Machine-learning estimates, not calculations

crystal & symmetry & case & functional & remark & result \\
\hline
monoclinic HfO2 & P21/c & Si on O's site next to interstitial N & estimated DFT-HSE06 & shallow levels aren't counted & (1+/1-) transition level above the valence band 3.5 eV \\
wurtzite gallium nitride & P6_3mc & interstitial N adjacent to Li on the Ga site & ML-DFT-HSE06 & shallow levels aren't counted & (1+/0) donor level above the valence band 1.39 eV \\